Rough figures, taken from calculations and perturbed at random

## β-Ga2O3 (No. 12), Cl(O)–Zn(Ga) pair
approximate HSE06 results
E(+1/0) - E_VBM: 0.72 eV

## zincblende Si0.5Ge0.5, B(Ge)–B(Ge) pair, chemically ordered alloy
approximate HSE06 results
association energy (neutral defects, isolated defects minus complex): -0.13 eV

## rutile GeO2, Ti interstitial migration, 4+ charge state
approximate r2SCAN results
remark: In r2SCAN a form with the displaced host atom further from the guest, or the host further rearranged, lies up to 0.3 eV below the lowest compact form
[0 0 1] migration barrier: 0.99 eV

## 4H-SiC, Cl(C)–N(i) pair
approximate HSE06 results
remark: Cl_C–N_i(+2) is lower with its parts further apart; N_i can rearrange into a lower defect
association energy (Cl(C)[+2] + N(i)[0] → (Cl(C)-N(i))[+2], isolated defects minus complex): 1.22 eV